Surrogate-model predictions

According to estimated r²SCAN+rVV10, Ni (001) on a CaF₂ (110) substrate (remark: this method failed a lab check: a work of adhesion's change between two substrates) has an interfacial cleavage energy of 0.7 J/m2. According to estimated r²SCAN+rVV10, Bi (0001) on a BaO (110) substrate (remark: this method failed a lab check: a work of adhesion's change between two substrates) has an interfacial cleavage energy of 0.6 J/m2.